Task: estimate the ML-r²SCAN+rVV10 result for RhSnS<sub>3</sub> [P2<sub>1</sub>/m, No. 11].
Answer: elastic constant (C66) 42 GPa

Task: estimate the ML-r²SCAN result for Ti<sub>5</sub>Rh<sub>6</sub>Ge [Fmm2, No. 42].
Answer: elastic constant (C66) 77 GPa